Surrogate-model predictions

SrZnF₄(001) grown on MgO₂H₂(0001) by ML-r²SCAN+rVV10 -> interface separation energy 0.4 J/m^2
Fm-3m Al(110) on I-42m V3S(110) by ML-r²SCAN+rVV10 -> interface separation energy 2.4 J/m^2
YRh₂(100) grown on NbSb₂(101̄) by ML-r²SCAN+rVV10 -> interface separation energy 2.3 J/m^2
CuGaO₂(011̄2) grown on GeSe(100) by ML-r²SCAN+rVV10 -> interface separation energy 0.5 J/m^2
P63/mmc TaS2(0001) on Fm-3m Al(110) by ML-r²SCAN+rVV10 -> interface separation energy 1.6 J/m^2
TiRu(110) grown on cubic ZrO₂(110) by ML-r²SCAN+rVV10 (remark: this method failed a lab check: work of separation) -> interface separation energy 2.4 J/m^2
ZrTe₃(001) grown on rhombohedral CuAlO₂(011̄2) by ML-r²SCAN+rVV10 (remark: this method failed a lab check: work of separation) -> interface separation energy 0.4 J/m^2
hexagonal Co(0001) grown on TiO(201) by ML-r²SCAN+rVV10 -> interface separation energy 3.3 J/m^2